Estimates for ideal, clean interfaces

According to ML-predicted r2SCAN+rVV10, Ni3Sn4(100) [C2/m] deposited on RuP2(010) [Pnnm] (remark: this method failed a lab check: work of separation) has a work of separation per unit area of 2.92 J/m².
At the ML-predicted r2SCAN+rVV10 level, P63/mmc Ti2GaC(10-10) on F-43m InAs(110) (remark: this method failed a lab check: work of separation) shows a work of separation per unit area of 1.23 J/m².
According to ML-predicted r2SCAN+rVV10, HfN(100) [Fm-3m] deposited on Ti2GaC(0001) [P63/mmc] has a work of separation per unit area of 2.7 J/m².
At the ML-predicted r2SCAN+rVV10 level, TaN(100) [Fm-3m] deposited on PdTe(0001) [P63/mmc] shows a work of separation per unit area of 1.88 J/m².
At the ML-predicted r2SCAN+rVV10 level, Tb(0001) [P63/mmc] deposited on B6As(01-12) [R-3m] (remark: this method failed a lab check: work of separation) shows a work of separation per unit area of 3.72 J/m².
At the ML-predicted r2SCAN+rVV10 level, Nb3B2(110) [P4/mbm] deposited on WB(001) [I41/amd] shows a work of separation per unit area of 4.99 J/m².
According to ML-predicted r2SCAN+rVV10, IrO2(101) [P42/mnm] deposited on CaGa4O7(100) [C2/c] (remark: this method failed a lab check: work of separation) has a work of separation per unit area of 2.3 J/m².
According to ML-predicted r2SCAN+rVV10, WC(10-10) [P-6m2] deposited on CsPbBr3(010) [Pnma] (remark: this method failed a lab check: work of separation) has a work of separation per unit area of 0.53 J/m².
At the ML-predicted r2SCAN+rVV10 level, Pm-3m FeNi3(100) on Pnma SrSnO3(010) (remark: this method failed a lab check: work of separation) shows a work of separation per unit area of 2.59 J/m².
At the ML-predicted r2SCAN+rVV10 level, NbC(100) [Fm-3m] deposited on PbTe(100) [Fm-3m] (remark: this method failed a lab check: work of separation) shows a work of separation per unit area of 0.88 J/m².
At the ML-predicted r2SCAN+rVV10 level, W(100) [Im-3m] deposited on PtSi(011) [Pnma] shows a work of separation per unit area of 4.32 J/m².
At the ML-predicted r2SCAN+rVV10 level, F-43m BeS(110) on P213 RuGe(110) shows a work of separation per unit area of 1.16 J/m².